Estimates, from a fitted model

For each compound: ML-estimated elastic modulus E [GPa]; ML-estimated heat of formation [eV/atom]; ML-estimated fusion temperature [K]; ML-estimated thermal conductivity κ [W/(m K)]
YBr3O9: 48.7 -0.67 656 1.67
hafnium cobalt carbide (HfCo0.235C0.705): 296 -0.9 2917 20.6
Fe5Pt: 194 -0.07 1668 43.1
intermetallic Fe0.96Co0.04: 203 0.01 1671 64
YB5.605Al0.295: 211 -0.45 2509 38.9
Co3Si2O7: 162 -2.2 1648 3.93
ZrTiTaNbNiC5: 377 -0.66 2479 15.2
OSi1.94Ge0.06: 93 -1.1 1264 11.5
Cd3N2: 106 0.25 1177 6.5
TiV2: 82 -0.04 1729 16.1
Ti0.52Ta0.48C: 525 -0.9 3530 40.6
Na2Ge2O5 (Cc): 71 -2.0 1191 3.51
manganese germanide (Mn7Ge): 178 -0.11 1447 7.4
V0.77Al0.23C: 406 -0.48 2526 24.7
rhenium arsenide (ReAs2) (P6422): 264 -0.17 1715 12.6
Zr2Fe2SiSn2: 184 -0.55 1662 2.86